LaMg2GeSi in I4mm / ML-r2SCAN, quasi-harmonic to first order / mean linear thermal expansion coefficient at 300 K from r2SCAN: 14 ppm/°C